Surrogate-model predictions

ML-predicted r²SCAN+rVV10 run on P63/mmc Nb2GaC(0001) on Pnma IrSi(010) finished: work of separation (WoS) = 5.05 J/m^2
ML-predicted r²SCAN+rVV10 run on TiN(100)/AgAlS2(101) interface (remark: this method failed a lab check: work of separation) finished: work of separation (WoS) = 1.11 J/m^2
ML-predicted r²SCAN+rVV10 run on LaAsTe(001)/La2O2Se(01-11) interface finished: work of separation (WoS) = 1.02 J/m^2
ML-predicted r²SCAN+rVV10 run on Fm-3m InTe(100) on Fm-3m MgO(100) (remark: this method failed a lab check: work of separation) finished: work of separation (WoS) = 0.42 J/m^2
ML-predicted r²SCAN+rVV10 run on Ti2AlC(0001)/ErMg(100) interface finished: work of separation (WoS) = 2.91 J/m^2
ML-predicted r²SCAN+rVV10 run on In(110)/Fe3Al(100) interface finished: work of separation (WoS) = 2.43 J/m^2
ML-predicted r²SCAN+rVV10 run on Hf5Te4(110)/Ag2F(10-10) interface finished: work of separation (WoS) = 1.61 J/m^2
ML-predicted r²SCAN+rVV10 run on ScB12(111)/Pt(100) interface finished: work of separation (WoS) = 5.29 J/m^2
ML-predicted r²SCAN+rVV10 run on FeNi3(110)/V2C(010) interface finished: work of separation (WoS) = 4.56 J/m^2
ML-predicted r²SCAN+rVV10 run on PrH2(111)/NdCd(111) interface finished: work of separation (WoS) = 1.55 J/m^2
ML-predicted r²SCAN+rVV10 run on LaMg2(100)/Nb(100) interface finished: work of separation (WoS) = 2.47 J/m^2
ML-predicted r²SCAN+rVV10 run on Ta5N6(0001)/Hf3Al3C5(0001) interface finished: work of separation (WoS) = 2.63 J/m^2
ML-predicted r²SCAN+rVV10 run on Im-3m Mo(110) on Pnma PbBr2(100) (remark: this method failed a lab check: work of separation) finished: work of separation (WoS) = 1.34 J/m^2
ML-predicted r²SCAN+rVV10 run on TaAs(103)/BeTe(110) interface (remark: this method failed a lab check: work of separation) finished: work of separation (WoS) = 0.33 J/m^2
ML-predicted r²SCAN+rVV10 run on YVO4(100) covered by La(001) (remark: this method failed a lab check: a work of adhesion's change between two substrates) finished: interfacial cleavage energy = 1.64 J/m^2
ML-predicted r²SCAN+rVV10 run on Hf3Te2(001)/rhombohedral GeTe(11-20) interface (remark: this method failed a lab check: work of separation) finished: work of separation (WoS) = 0.36 J/m^2
ML-predicted r²SCAN+rVV10 run on CoGe2(110)/Ti2O(01-11) interface finished: work of separation (WoS) = 3.45 J/m^2
ML-predicted r²SCAN+rVV10 run on P4/mbm Hf3Si2(100) on I41/amd Mo2N(100) finished: work of separation (WoS) = 3.4 J/m^2
ML-predicted r²SCAN+rVV10 run on Mg2V2O7(001)/AlInP2(100) [zincblende (110)] interface finished: work of separation (WoS) = 0.93 J/m^2
ML-predicted r²SCAN+rVV10 run on Nb5N6(10-10)/MgS(100) interface (remark: this method failed a lab check: work of separation) finished: work of separation (WoS) = 1.65 J/m^2
ML-predicted r²SCAN+rVV10 run on Fm-3m Ag(111) on I4/m Ti4O5(101) finished: work of separation (WoS) = 2.24 J/m^2
ML-predicted r²SCAN+rVV10 run on TiH2(101)/TmAu(110) interface finished: work of separation (WoS) = 1.94 J/m^2
ML-predicted r²SCAN+rVV10 run on Fm-3m MnS(100) on I-42d CuAlS2(101) finished: work of separation (WoS) = 0.56 J/m^2
ML-predicted r²SCAN+rVV10 run on CoSi(110) covered by Ca(111) (remark: this method has passed no lab check, and failed one on pairs that react) finished: interfacial cleavage energy = 2.45 J/m^2
ML-predicted r²SCAN+rVV10 run on R-3c Ni3C(10-14) on I-42d CdSnP2(110) (remark: this method failed a lab check: work of separation) finished: work of separation (WoS) = 3.13 J/m^2
ML-predicted r²SCAN+rVV10 run on LaH2(110)/Nb3S4(10-10) interface finished: work of separation (WoS) = 1.6 J/m^2
ML-predicted r²SCAN+rVV10 run on YCuO2(11-22)/CuGaO2(01-12) interface finished: work of separation (WoS) = 1.17 J/m^2
ML-predicted r²SCAN+rVV10 run on Mo3Te4(11-20)/CoGe(110) interface finished: work of separation (WoS) = 1.08 J/m^2
ML-predicted r²SCAN+rVV10 run on RuP2(010)/Fe2O3(0001) interface finished: work of separation (WoS) = 1.33 J/m^2
ML-predicted r²SCAN+rVV10 run on GaSb(110)/ThSe2(100) interface finished: work of separation (WoS) = 0.36 J/m^2
ML-predicted r²SCAN+rVV10 run on Pd(100)/BaHCl(001) interface (remark: this method failed a lab check: work of separation) finished: work of separation (WoS) = 0.83 J/m^2
ML-predicted r²SCAN+rVV10 run on N-terminated Ti3AlN(111) covered by CoAl(110) (remark: this method has passed no lab check, and failed one on pairs that react) finished: interfacial cleavage energy = 3.22 J/m^2